Estimates from a network trained on simulations for known or invented materials (not first-principles results)

We ran ML-r²SCAN+rVV10 on a (100) slab of Be2CON2 (Cmc21, #36) and found that its IP is 6.39 eV. We ran ML-r²SCAN with HSE06 band edges on Zr incorporated on the In sublattice (Zr_In) in InF3 (R-3c, #167) (in the growth regime where the defect forms most readily) (remark: further charges may be stable) and found that its defect formation energy with E_F halfway between the VBM and CBM is -2.20 eV. When Cmc21 Sr2Nb2O7(010) on Fm-3m NaF(100) is calculated with ML-r²SCAN+rVV10 with HSE06 band edges, the E_v(film) - E_v(substrate) is 1.66 eV. When the interface between PdCoO2 and AlN (0001) is calculated with ML-r²SCAN with HSE06 band edges (remark: this method failed a lab check), the Schottky barrier height for electrons is 3.64 eV.